MoSiP₃ (P3̄m1, no. 164), antisite Mo on the P sublattice by ML-HSE06 (remark: further charges may be stable) => (1+/0) donor level above the valence band 0.35 eV
IrO₂(100) covered by Ir(001) by ML-r2SCAN+rVV10 (remark: this method failed a lab check) => work of separation W_sep 3.49 J/m2